Predictions of a model fitted to DFT for materials that may not exist (not simulated directly):

Formula & Symmetry & Method & Remark & Predicted band gap [eV] \\
\hline
Ru$_{5}$NiSc$_{6}$ & Immm, #71 & ML-r2SCAN & - & 0.00 \\
Lu16Zr15O52(PrO3)F & Pm & ML-r2SCAN & 4f levels left out & 4.57 \\